Zr8Sn2BiC4Se [Pmm2] / ML-r2SCAN / unscreened plasma frequency: 3.58 eV
CaSrGe3 [Cmmm] / ML-r2SCAN / unscreened plasma frequency: 3.13 eV
AgZn4Cu5 [C2/m] / ML-r2SCAN / unscreened plasma frequency: 8.48 eV
LaTaMnGe2 [Aem2] / ML-r2SCAN / unscreened plasma frequency: 1.85 eV
Mg2SbSi9 [P4/mmm] / ML-r2SCAN / unscreened plasma frequency: 4.20 eV
La8Ti2MnAlPd11 [Pnnm] / ML-r2SCAN / unscreened plasma frequency: 2.23 eV
TaNiPt [Pmmn] / ML-r2SCAN / unscreened plasma frequency: 4.76 eV
CoTe8Pt2Au [P3m1] / ML-r2SCAN / intraband plasma energy at the r2SCAN level: 3.44 eV